Estimates for ideal, clean interfaces

Task: estimate the ML-estimated r²SCAN+rVV10 result for Pb(001)/TiO2(110) (rutile structure) (remark: this method failed a lab check: a work of adhesion's change between two substrates).
Answer: work of separation W_sep 0.71 J m-2